Cl$_{16}$PuS$_4$Se$_4$Tc$_3$ in #8 / ML-r2SCAN / clamped-ion permittivity ε$_∞$ computed with the r2SCAN functional: 4.2
Ge$_3$Hf$_2$In$_4$Sb$_2$Te$_{16}$ in #146 / ML-r2SCAN / clamped-ion permittivity ε$_∞$ computed with the r2SCAN functional: 16
HNNa$_4$ in #88 / ML-HSE06 / optical permittivity ε$_{opt}$: 3.9
CsErS2 in R-3m / ML-r2SCAN / clamped-ion permittivity ε$_∞$ computed with the r2SCAN functional: 4.6
GdMoO$_6$Sr$_2$ in #12 / ML-HSE06 / optical permittivity ε$_{opt}$: 4.4
BaS$_2$Se$_2$SrTl$_4$ in #166 / ML-r2SCAN and r2SCAN+rVV10 / optical permittivity ε$_{opt}$: 7.4
B$_2$CaO$_7$P$_2$ in #2 / ML-r2SCAN / optical permittivity ε$_{opt}$: 2.8
Cs$_2$F$_{12}$Ga$_3$K in #166 / ML-HSE06 / optical permittivity ε$_{opt}$: 2.1
As$_2$ClH$_6$LiO$_6$ in #193 / ML-r2SCAN and r2SCAN+rVV10 / optical permittivity ε$_{opt}$: 2.7
AcLa$_3$O$_6$ in #60 / ML-r2SCANh / optical permittivity ε$_{opt}$: 3.9
BN$_2$OP in #194 / ML-HSE06, on the structure from r2SCAN / optical permittivity ε$_{opt}$: 3.4
Cd2SnSiP4 in I-4 / ML-HSE06 / optical permittivity ε$_{opt}$: 9
ThSe2 in P-3m1 / ML-r2SCAN / clamped-ion permittivity ε$_∞$ computed with the r2SCAN functional: 6.3
C3H9Li2NO7S in P-1 / ML-HSE06 / optical permittivity ε$_{opt}$: 2.3
Ga5P3Se2S in Pmm2 / ML-HSE06 / optical permittivity ε$_{opt}$: 7.5
CoO$_6$VZn$_2$ in #225 / ML-r2SCAN+U and HSE06 / optical permittivity ε$_{opt}$: 7.0
MgZn8TeSe3S5 in Cm / ML-r2SCAN and r2SCAN+rVV10 / optical permittivity ε$_{opt}$: 5.8
AgAlCd$_2$S$_4$ in #121 / ML-r2SCAN and r2SCAN+rVV10 / optical permittivity ε$_{opt}$: 5.4
B$_7$Cd$_3$ClO$_{13}$ in #219 / ML-HSE06 / optical permittivity ε$_{opt}$: 3.1
O$_{20}$Sn$_9$Ti in #65 / ML-r2SCAN / clamped-ion permittivity ε$_∞$ computed with the r2SCAN functional: 4.3
AgAsO$_4$ in #14 / ML-PBEsol+U / optical permittivity ε$_{opt}$: 7.5
Ge$_3$NO$_{13}$SnZn$_6$ in #15 / ML-r2SCAN / clamped-ion permittivity ε$_∞$ computed with the r2SCAN functional: 3.9
CdCu$_2$S$_3$SiTe in #8 / ML-r2SCAN / optical permittivity ε$_{opt}$: 7.7
Na4WSe4S in P4/nmm / ML-HSE06 / optical permittivity ε$_{opt}$: 4.5